Estimated by a model fitted to DFT

compound & functional & remark & work of separation [J/m²] \\
\hline
tetragonal Zr$_{5}$Te$_{4}$(110) on top of monoclinic ZrO$_{2}$(110) & ML-predicted r²SCAN+rVV10 & this method failed a lab check: work of separation & 1.2 \\